Properties predicted by machine learning for possibly hypothetical materials (not simulated directly):

[ML-r2SCAN] BiMg2S6Y in P21/c: predicted least direct gap with spin-orbit coupling = 1.26 eV
[ML-HSE06] C6H5IN2O2 in P-1: predicted least direct gap with spin-orbit coupling = 2.55 eV
[ML-r2SCAN+rVV10] Br4NaRbSn in I4mm: predicted least direct gap with spin-orbit coupling = 1.24 eV
[ML-r2SCAN] Na2O7P2Pb in Imm2: predicted least direct gap with spin-orbit coupling = 4.47 eV
[ML-r2SCAN+rVV10] LaMg3P3 in R-3: predicted least direct gap with spin-orbit coupling = 2.00 eV
[ML-HSE06] SbTeCl in Pnma: predicted least direct gap with spin-orbit coupling = 1.58 eV
[ML-HSE06] Sr2CaMgGe2 in P4mm: predicted least direct gap with spin-orbit coupling = 0.51 eV
[ML-HSE06] C4H12I5P in C2/c: predicted least direct gap with spin-orbit coupling = 2.02 eV
[ML-GW (G0W0 from r2SCAN)] CsCuAl2S4 in Ima2: predicted least direct gap with spin-orbit coupling = 4.09 eV
[ML-HSE06] O7Sb2Zn2 in Fd-3m: predicted least direct gap with spin-orbit coupling = 2.63 eV
[ML-HSE06] Sr2Sb2O7 in Imma: predicted least direct gap with spin-orbit coupling = 3.58 eV
[ML-r2SCAN] Rb12S15Se6Sr2U3 in P-1: predicted least direct gap with spin-orbit coupling = 0.62 eV